About these data: all values are estimated by a machine-learned model of the named method and are neither calculated nor measured. Some random noise has been added.

For the bulk-to-interface segregation energy for a single C interstitial sitting between the In film and the Ge(110) surface (remark: an idealized interface), the ML-estimated r2SCAN value is -2.3 eV.
The ML-estimated r2SCAN value of the best-site segregation energy for Pt3In on Si(110) with an interstitial S atom at the interface (remark: an idealized interface) is -1.8 eV.
The ML-estimated r2SCAN result for the interfacial dopant segregation energy of Sn on the Si sublattice at an interface site in the amorphous Y0.8Al0.2O1.5/Si(001) stack (remark: an idealized interface; a learned potential made the glass) is -0.71 eV.
In ML-estimated r2SCAN, the best-site segregation energy associated with a single Mn interstitial at the interface between RhGe (MnP type) and Ge(001) (remark: an idealized interface) is -2.78 eV.
ML-estimated r2SCAN predicts the segregation energy (dopant energy at the best interface site minus that inside the semiconductor) for Mo at an interstitial site at the interface that Si(001) forms with amorphous Hf2La2O7 (remark: an idealized interface; a learned potential made the glass) to be 0.6 eV.
The short answer is that the ML-estimated r2SCAN segregation energy (best interface site versus semiconductor bulk, negative values favour pile-up) for Mn at an interstitial site at the Mo3Si/Si(111) interface (remark: an idealized interface) is about -1.7 eV.
Based on ML-estimated r2SCAN, the best-site segregation energy (interface minus semiconductor interior) for substitutional Al at the interface that SiGe(001) forms with Ru2Si (remark: an idealized interface) is estimated at -1.0 eV.
The table lists the ML-estimated r2SCAN segregation energy per dopant atom for Sn at a site normally held by Si in the interfacial region of ZrIr2 (relaxed from COD 1522490)/Si(001) (remark: an idealized interface) as 0.0 eV.
For one Sc atom in an interstitial position at the interface that Si(001) forms with amorphous Lu0.8Ti0.2O1.6 (remark: an idealized interface; a learned potential made the glass), ML-estimated r2SCAN gives the interfacial segregation energy (energy at the preferred interface site, taking the semiconductor interior as zero) as about -1.99 eV.
Property: segregation energy (final minus initial energy as the dopant leaves the semiconductor interior for the best interface site); system: one W atom in an interstitial position at the interface of amorphous La2O3 on Si(001) (remark: an idealized interface; a learned potential made the glass); ML-estimated r2SCAN value: about 0.5 eV.
Our ML-estimated r2SCAN estimate of the bulk-to-interface segregation energy for interstitial Ni at the interface of amorphous HfO2 on Ge(001) (remark: an idealized interface; a learned potential made the glass) is -0.1 eV.
We report the ML-estimated r2SCAN interface segregation energy (referenced to the dopant inside the semiconductor, negative if the best interface site attracts it) for an interface between HfN and Ge(110) containing the Zn_Ge substitutional defect (remark: an idealized interface) as -0.1 eV.
Method: ML-estimated r2SCAN; property: bulk-to-interface transfer energy (dopant energy at the best interface site minus that in the semiconductor); structure: the YH2/Si(001) interface with the Te-on-Si substitution (remark: an idealized interface); value: -2.3 eV.
System: one Ta atom in an interstitial position where HfN meets Si(001) (remark: an idealized interface); functional: ML-estimated r2SCAN; minimum segregation energy (interface minus semiconductor interior, at the most favourable site): -2.4 eV.
We consider the Cr interstitial located at the Si(001)/amorphous HfTiO4 boundary (remark: an idealized interface; a learned potential made the glass), for which the ML-estimated r2SCAN segregation energy (final minus initial energy as the dopant leaves the semiconductor interior for the best interface site) is about 0.4 eV.
For Sn at a site normally held by Ge at the boundary between Ge(110) and a film of Ni3Ge (remark: an idealized interface), the ML-estimated r2SCAN segregation energy (minimum dopant energy over interface sites minus its energy within the semiconductor) is -0.39 eV.
With the ML-estimated r2SCAN functional, the bulk-to-interface transfer energy (dopant energy at the best interface site minus that in the semiconductor) for a single Cr interstitial located at the SiGe(110)/Fe3Si boundary (remark: an idealized interface) works out to about -3.26 eV.
[ML-estimated r2SCAN] The segregation energy (final minus initial energy as the dopant leaves the semiconductor interior for the best interface site) for P substituting for Si at the junction of Sn and Si(111) (remark: an idealized interface) is -1.1 eV.
